Tc in contact with amorphous HfSiO4, interfacial oxygen 4.5 nm⁻² was studied in ML-r²SCAN (remark: a learned potential made the glass), where its rigid work of separation equals 1.46 J/m2.
Within ML-r²SCAN, crystalline NbZrN2 on amorphous Al2O3 with 7 O/nm² between them (remark: a learned potential made the glass) is found to have a rigid work of separation of 3.96 J/m2.